Please note that all values here are machine-learned estimates of the indicated method's results, not actual calculations or measurements. Some random noise has been added.

With the ML-predicted HSE06 functional, the incremental interstitial binding energy for an interstitial Nb atom attached to the dopant-decorated vacancy Al3V in germanium (remark: all defects neutral) works out to about 2.3 eV.
The ML-predicted HSE06 functional places the neutral binding energy (referenced to the two isolated neutral defects, positive if pairing is favoured) for the nearest-neighbour pair of one Zn atom in an interstitial position and a vacancy on the Ge sublattice in SiGe at 3.9 eV.
The ML-predicted r2SCAN+rVV10 functional places the work of separation (relaxed separated slabs minus the joined interface, per unit area, with the impurity on its preferred side) for the Sn(100)/CaF2(111) (fluorite structure) interface with S at a dose of 1.1e15 cm^-2 (remark: this method failed a lab check: a work of adhesion's change between two substrates) at 0.3 J/m2.
The ML-predicted r2SCAN+rVV10 functional places the relaxed work of separation (cost per unit area of detaching the film, with the impurity on the more favourable face) for NiAl(110) on N-ended Ta2N(-12-11) (ε-Fe2N structure) with B at an areal density of 8.8 nm^-2 between them (remark: this method has passed no lab check, and failed one on pairs that react) at about 3.53 J/m2.
The predicted interfacial segregation energy for the PtGe2/Ge(001) interface with the Co_i defect (remark: an idealized interface), using ML-predicted r2SCAN, is about -2.1 eV.
If ML-predicted HSE06 is used for the first-neighbour pair formed by interstitial O and the Sc-on-Ti substitution in rutile TiO2 (remark: all defects neutral), the resulting pair binding energy is 0.4 eV.
The ML-predicted HSE06 data give the stepwise interstitial binding energy for the defect in silicon made by adding an extra Fe atom between lattice sites to a single B3V defect (remark: all defects neutral) as about 3.1 eV.
ML-predicted HSE06 defect-pair binding energy (all species neutral, positive for attraction) for silicon containing a single Re atom replacing Si and an extra vanadium atom between lattice sites as nearest neighbours: 2.5 eV.
Result for the nearest-neighbour configuration of one Sr atom in place of a host Ge atom and W at an interstitial site in Ge, ML-predicted HSE06 level, pair binding energy (energy of the isolated neutral defects minus that of the neutral pair): 2.2 eV.
Next is one O atom in an interstitial position in the first coordination shell of C at a site normally held by Si in SiGe, where ML-predicted HSE06 puts the binding energy (cost of moving the two defects far apart, all species neutral) at 0.2 eV.
In this work, the interface segregation energy (lowest-energy interface site minus semiconductor bulk site) for interstitial S at the interface of ReSi on SiGe(001) (remark: an idealized interface) at the ML-predicted r2SCAN level is -3.2 eV.
We report the ML-predicted HSE06 pair stabilization energy (energy saved by combining two neutral defects into a neutral complex) for Ru occupying one Ga site in the first coordination shell of the F_N substitutional defect in GaN (P63mc) as 0.73 eV.
When a single vacancy in Ge (Fd-3m) after capturing the Au interstitial is treated with ML-predicted HSE06, the neutral binding energy (referenced to the two isolated neutral defects, positive if pairing is favoured) is 3.25 eV.
The ML-predicted r2SCAN prediction for the bulk-to-interface segregation energy of the C_Si substitutional defect located at the Si3Ge(001)/amorphous Sc2O3 boundary (remark: an idealized interface; a learned potential made the glass) is about -1.4 eV.
For one Mn atom in an interstitial position in the first coordination shell of Al at an interstitial site in fluorite CeO2 (remark: all defects neutral), ML-predicted HSE06 gives the pairwise binding energy as 0.6 eV.
We consider Hf at an interstitial site attached to the vacancy-dopant cluster Se3V in Si (Fd-3m) (remark: all defects neutral), for which the ML-predicted HSE06 binding energy of the added interstitial is about 2.3 eV.
